Task: estimate the ML-DFT-r2SCAN result for zirconia with a largely disordered AgTi overlayer, with 7 interfacial O atoms per nm² (remark: a learned potential made the glass).
Answer: work per unit area to separate the interface without relaxation 3.96 J/m²

Task: estimate the ML-DFT-r2SCAN result for monoclinic magnesium rhodium fluoride Mg$_2$RhF$_7$ (space group P2$_1$/c, monoclinic).
Answer: elastic shear modulus 41.5 GPa

Task: estimate the ML-HSE06+SOC result for the gallium arsenide/Ga$_{0.8125}$Al$_{0.1875}$P interface on AlAs(001) (remark: this method failed a lab check).
Answer: conduction band lineup (second layer measured from the first layer) 0.01 eV

Q: What does ML-HSE06+SOC give for the Ga$_{0.375}$Al$_{0.625}$As/magnesium sulfide interface on Hg$_{0.25}$Mg$_{0.75}$S(110) (remark: this method failed a lab check)?
A: The valence band lineup (first layer measured from the second layer) is 2.37 eV.

Task: estimate the ML-DFT-r2SCAN result for orthorhombic Nb$_4$GeTe$_4$ (space group Pbam, orthorhombic).
Answer: elastic shear modulus 13.1 GPa

Task: estimate the ML-r2SCAN with HSE06 band edges result for Pt3In on GaSb(001) (remark: this method failed a lab check).
Answer: φ$_{Bn}$ 0.42 eV

Task: estimate the ML-r2SCAN with HSE06 band edges result for aluminum on the magnesium site (Al$_{Mg}$) in orthorhombic magnesium vanadium nitride Mg$_2$VN$_3$ (space group Cmc2$_1$, orthorhombic) (remark: further charges may be stable).
Answer: (1+/0) CTL above the VBM 2.56 eV

Task: estimate the ML model of a dielectric-dependent hybrid+SOC result for the PbGe$_{0.75}$Zr$_{0.25}$O$_3$/lanthanum gallate interface on KTa$_{0.5}$Nb$_{0.5}$O$_3$(001) (remark: this method failed a lab check).
Answer: valence band lineup (first layer measured from the second layer) 0.80 eV

Task: estimate the ML-r2SCAN+rVV10 with HSE06 band edges result for hydrogen at an interstitial site (H$_{i}$) in monoclinic PtN$_2$S$_2$ (space group C2/m, monoclinic) (under the most favorable growth conditions for the defect) (remark: further charges may be stable).
Answer: formation energy ΔE$_f$ with the Fermi level at the center of the bandgap 1.29 eV

Q: What does ML-DFT-r2SCAN give for largely disordered TiZr on amorphous ZrO2 (remark: a learned potential made the glass; this method failed a lab check)?
A: The EWF is 3.61 eV.

Q: What does ML-r2SCAN on a learned potential's paths give for S migration by the vacancy mechanism in Rh3Al2S (space group I4/mmm) (charge: -2, path: the easiest)?
A: The activation energy for migration is 1.93 eV.

Task: estimate the ML-DFT-r2SCAN result for a neutral carbon-site vacancy (VC) in tetragonal thorium tin carbide ThSnC (space group P4/nmm, tetragonal) (C-rich).
Answer: ΔE$_f$ 0.80 eV